Output of a DFT surrogate for possibly hypothetical materials

Task: estimate the ML-r²SCAN result for the orthorhombic CaTiC2(101) surface (Pmmn).
Answer: E_vac − EF 2.68 eV

Task: estimate the ML-r²SCAN result for the (001) surface of Ca3YIn4 (I4/mmm).
Answer: E_vac − EF 3.32 eV

Task: estimate the ML-r²SCAN result for the orthorhombic RbTi2Al5(001) surface (Immm).
Answer: E_vac − EF 1.86 eV

Q: What does ML-r²SCAN+rVV10 give for the (010) surface of YSc3Se12 (Cmce)?
A: The E_vac − EF is 5.59 eV.